## rhombohedral WS2 (tungsten(IV) sulfide) [R3m], N_S
ML-r²SCAN+rVV10 with HSE06 band edges results
remark: further charges may be stable
(0/-) thermodynamic transition level above the valence band edge: 0.09 eV

## hexagonal AlGaSeS [P63mc], Mg_Al
ML-HSE06 results
remark: further charges may be stable
(0/-) thermodynamic transition level above the valence band edge: 0.27 eV

## cubic ordered Cd0.25Zn0.75Te [P-43m], Li_Cd
ML-DD-RSH-CAM results
remark: further charges may be stable
(0/-) thermodynamic transition level above the valence band edge: 0.07 eV

## orthorhombic TeO2 (tellurium(IV) oxide) [Fdd2], Ru_Te
ML-DD-RSH-CAM results
remark: further charges may be stable
(0/-) thermodynamic transition level above the valence band edge: 2.12 eV

## gurimite (barium orthovanadate), Si_V
ML-HSE06 results
remark: further charges may be stable
(0/-) thermodynamic transition level above the valence band edge: 1.17 eV

## monoclinic Ga4Na3KTe8 [C2], V_Ga
ML-DD-RSH-CAM results
remark: further charges may be stable
(0/-) thermodynamic transition level above the valence band edge: 0.91 eV

## monoclinic GeIrSe [P21], N_Se
ML-r²SCAN with HSE06 band edges results
remark: further charges may be stable
(0/-) thermodynamic transition level above the valence band edge: 0.34 eV

## V8CuNi3O24 [P-1], V vacancy
ML-HSE06 results
remark: further charges may be stable
(0/-) thermodynamic transition level above the valence band edge: 1.51 eV

## Ba3Be2Zn4Sb6 [P63/mcm], Sb vacancy
ML-r²SCAN with HSE06 band edges results
remark: further charges may be stable
(0/-) thermodynamic transition level above the valence band edge: 0.29 eV

## monoclinic Nb2ZrZnO8 [P2], vanadium incorporated on the Zr sublattice
ML-HSE06 results
remark: further charges may be stable
(0/-) thermodynamic transition level above the valence band edge: 2.58 eV

## monoclinic CuCaO2 [P21/c], H_i
ML-r²SCAN with HSE06 band edges results
remark: further charges may be stable
(0/-) thermodynamic transition level above the valence band edge: 2.39 eV

## cubic Bi4Cu3La3 [I-43d], As_Bi
ML-HSE06 results
remark: further charges may be stable
(0/-) thermodynamic transition level above the valence band edge: 0.72 eV